Rough figures, taken from calculations and perturbed at random.

As for Zn_Ga–Vac_Ga in cubic gallium monophosphide (remark: Zn_Ga–v_Ga can rearrange into a lower defect; v_Ga can rearrange into a lower defect), the binding energy (positive if they attract) (Zn_Ga(-1) + v_Ga(-2) → Zn_Ga–v_Ga(-3)) with approximate r2SCAN comes out at about 0.0 eV.
The value we adopt for the approximate HSE06 migration barrier (in all three dimensions) of K_i migration in zinc-blende ZnS (q = +1) (remark: The lowest form's or the saddle's largest moves, in the smaller cell and then in HSE06, add up to over 0.8 Å, so HSE06's value is less sure) is 0.3 eV.
[approximate r2SCAN] The migration barrier (in all three dimensions) for Hf_i migration in zinc-blende gallium(III) antimonide (q = +2, unpaired electrons: 2) (remark: If the spin changes on the way, to 0 unpaired electrons, the barrier in r2SCAN could be as low as 1.38 eV) is 1.44 eV.
If approximate HSE06 is used for B_N–Mg_B in h-boron nitride (P63/mmc), the resulting binding energy (positive if they attract) (between neutral defects) is about 3.6 eV.
The approximate r2SCAN prediction for the solute-vacancy binding energy (positive if they attract) of migration of the Mo_Ti–Vac_Ti pair in hcp titanium is about 0.21 eV.
The value we adopt for the approximate HSE06 + SOC hole barrier from the first layer into the second of the GaAs–Al0.0625Ga0.9375P0.625Sb0.375 heterointerface on a (001) GaAs substrate is -0.04 eV.
Note on Br_i migration in rutile titanium(IV) oxide (q = +1): migration barrier (in all three dimensions) with approximate HSE06 is 0.7 eV.
We report the approximate HSE06 migration barrier (in all three dimensions) for Na_i migration in diamond-cubic germanium (q = +1) as 1.61 eV.
The short answer is that the approximate r2SCAN+rVV10 with HSE06 band edges valence offset (film less substrate) for the BN(100) (F-43m)/Li3NbO4(100) (I-43m) interface is 2.10 eV.
In this work, the segregation energy (from the interior of Ge) for tin occupying the germanium site at the interface of GaAs grown on (001)-oriented germanium (1.55 × 10¹⁴ atoms per square centimeter) at the approximate HSE06 level is about -0.17 eV.
Our approximate r2SCAN estimate of the segregation energy at the deepest site for the Ag(K) alloy at 550 K is -0.89 eV.
With exchange and correlation described by approximate HSE06, the binding energy (positive if they attract) (between neutral defects) for F on O's site next to interstitial H in monoclinic ZrO2 (P21/c) is about 2.64 eV.
Based on approximate r2SCAN+rVV10, the unrelaxed work of separation for the TaC(100)–SnSe2 monolayer interface (remark: the sheet didn't stay whole) is estimated at about 1.30 J/m².
When Sb_i migration in ordered crystalline indium gallium zinc oxide (q = +5) (remark: In r2SCAN a form with the displaced host atom further from the guest, or the host further rearranged, lies up to 0.8 eV below the lowest compact form; The lowest form's or the saddle's largest moves, in the smaller cell and then in HSE06, add up to over 0.8 Å, so HSE06's value is less sure) is treated with approximate r2SCAN, the upper bound on the migration barrier (within the (0 0 1) plane) is 2.76 eV.
The approximate HSE06 data give the binding energy (positive if they attract) (between neutral defects) for O on N's site next to interstitial H in wurtzite GaN (P63mc) as 0.9 eV.
For a system consisting of migration of the Zr_B–Vac_B pair in zinc-blende boron nitride (q = -2), the approximate r2SCAN migration barrier (in all three dimensions) is about 4.92 eV.
In approximate r2SCAN+rVV10 with HSE06 band edges, the hole barrier associated with monolayer WSSe (S side down) on TaN(110) (remark: this method failed a lab check: a barrier's change between two contacts, against spectra) is about 1.15 eV.
